# Values estimated by a neural network for possibly hypothetical materials

ML-r2SCAN gives a (0 0 1) slab of K₂O₇Si₂Zr (No. 2) a surface energy per unit area of 0.6 J/m².
ML-r2SCAN predicts that an isolated Si solute atom in fcc palladium has a dissolution energy from the elemental solute of -1.8 eV.
ML-r2SCAN predicts that AgLu₂Zn₂ (No. 127) has an intrinsic resistivity at 300 K of 35 μΩ·cm.
ML-r²SCAN+rVV10 gives Ba4OF6 (P4212) (at 300 K) an isotopically pure lattice thermal conductivity of 3.1 W/(m·K).
ML-HSE06 gives Mo₂O₈W (No. 62) an estimated energy band gap of 0.1 eV.
ML-r²SCAN+rVV10 with HSE06 band edges gives SrHfO₃(010) contacted by MnPt(001) (remark: this method failed a lab check) an n-type Schottky barrier height of 1.8 eV.
ML-HSE06 predicts that NaSe₂Sn (No. 14) has an estimated energy band gap of 1.6 eV.
ML-r²SCAN+rVV10 predicts that a (0 0 1) slab of Bi₂Ga₂KNaSb₆ (No. 31) has a surface energy per unit area of 0.4 J/m².